Machine-learning estimates, not calculations

When YOF(0001) (R-3m) with a Pd(100) (Fm-3m) overlayer is calculated with surrogate r²SCAN+rVV10 (remark: this method failed a lab check: work of separation), the work of separation is 0.5 J/m².

We ran surrogate r²SCAN+rVV10 on NaCl(100) (Fm-3m) with an OsAl2(101) (I4/mmm) overlayer and found that its work of separation is 0.4 J/m².

When Bi2TeO6(110) (Cmce) with a CuI(100) (F-43m) overlayer is calculated with surrogate r²SCAN+rVV10, the work of separation is 0.6 J/m².

When ScAlN2(010) (Pmc21) [wurtzite (10-10)] with a LiOH(001) (P4/nmm) overlayer is calculated with surrogate r²SCAN+rVV10, the work of separation is 1.9 J/m².

We ran surrogate r²SCAN+rVV10 on Ag(111)/SrMoO4(001) (scheelite type) (remark: this method failed a lab check: a work of adhesion's change between two substrates) and found that its work of separation is 0.5 J/m².

When R-3 CrGeTe3(0001) on R3m InSe(0001) is calculated with surrogate r²SCAN+rVV10, the work of separation is 0.3 J/m².

When LaScO3(001) (Pnma) with a TaSi2(10-10) (P6422) overlayer is calculated with surrogate r²SCAN+rVV10 (remark: this method failed a lab check: work of separation), the work of separation is 2.1 J/m².

We ran surrogate r²SCAN+rVV10 on SnSe(100) (Pnma) with a Zr5Al3C(10-11) (P63/mcm) overlayer (remark: this method failed a lab check: work of separation) and found that its work of separation is 2 J/m².

When F-43m AlP(110) on P-3m1 Ho2O2Se(01-11) is calculated with surrogate r²SCAN+rVV10, the work of separation is 1 J/m².

When Zn(0001)/BaO-ended BaTiO3(001) (cubic perovskite type) is calculated with surrogate r²SCAN+rVV10 (remark: this method failed a lab check: a work of adhesion's change between two substrates), the work of separation is 0.6 J/m².

We ran surrogate r²SCAN+rVV10 on Na(110)/BaO-ended BaZrO3(001) (cubic perovskite type) (remark: this method failed a lab check: a work of adhesion's change between two substrates) and found that its work of separation is 0.4 J/m².

We ran surrogate r²SCAN+rVV10 on Hf5Te4(100) (I4/m) with a Sr3SnO(100) (Pm-3m) overlayer and found that its work of separation is 0.7 J/m².

We ran surrogate r²SCAN+rVV10 on ZrSi2(001) (Cmcm) with a ScS(100) (Fm-3m) overlayer and found that its work of separation is 1.7 J/m².

When Cmcm Ta3N5(001) on P21/m PbTi3O7(100) is calculated with surrogate r²SCAN+rVV10, the work of separation is 1.6 J/m².

When P63/mmc Nb2GaC(0001) on Pnma CsPbBr3(010) is calculated with surrogate r²SCAN+rVV10 (remark: this method failed a lab check: work of separation), the work of separation is 1.8 J/m².

We ran surrogate r²SCAN+rVV10 on YNi2(111) (Fd-3m) with a MoSi2(101) (I4/mmm) overlayer and found that its work of separation is 3.6 J/m².